Machine-learning estimates for materials that may not exist:

At the ML-r2SCAN+rVV10 and r2SCAN level, ThRhAs in F-43m shows a total infrared intensity of 577 km/mol. According to ML-r2SCAN meta-GGA, HfCrAl in Amm2 has an interband ε2 (1 eV) of 41.9.